{"compound": "In12.2Sn11.9Zn6.8W5O64 glass", "method": "ML-r2SCAN+rVV10", "remark": "a learned potential made the glass", "tensile modulus [GPa]": 101}
{"compound": "tetragonal LiAmF4", "space_group": "I41/a, #88", "method": "ML-r2SCAN0", "static dielectric constant ε_0": 8.2}
{"compound": "tetragonal La2AuO4", "space_group": "I4/mmm, #139", "system": "(001) facet", "method": "ML-r²SCAN", "work function Φ [eV]": 5.70}
{"compound": "Bi2ZnO4", "space_group": "P4/ncc", "system": "(110) surface, from the bulk band edges", "method": "ML-r²SCAN", "ionization energy [eV]": 5.38}